Machine-learning estimates, not calculations

Compound	Symmetry	Case	Method	Migration barrier [eV]
SnO	P4/nmm	Ta migration by the interstitial mechanism, tetragonal, charge +5	ML-r²SCAN	1.52
zircon-type HfSiO$_4$	-	migration of the Mo interstitial, charge state +4	ML-estimated r²SCAN	1.24
Si	-	migration of the Au interstitial, charge state -1	ML-predicted r²SCAN	0.51
tetragonal ZrO$_2$	-	migration of the Be interstitial, charge state +2	surrogate r²SCAN	1.05
θ-Al$_2$O$_3$	-	migration of the S interstitial, charge state +2	ML-estimated r²SCAN	0.75
GaN	-	migration of the Ta interstitial, charge state +1	ML-estimated r²SCAN	1.34
ZnSe	F-43m	Br migration by the interstitial mechanism, zinc-blende, charge +1	ML-r²SCAN	0.65
fluorite-type CaF$_2$	-	diffusion of Ca-site Ge via Ca vacancies, charge state 0	estimated r²SCAN	1.97
Ge	-	migration of the vanadium interstitial, charge state 0	surrogate r²SCAN	0.96
BN	P63/mmc	Re migration by the interstitial mechanism, hexagonal, charge +1	ML-r²SCAN	0.59